tetragonal BaPb2BrF5 (P4/nmm, tetragonal), T = 300 K by ML-r2SCAN → lattice thermal conductivity κ_pure of isotopically pure material 1.04 W/mK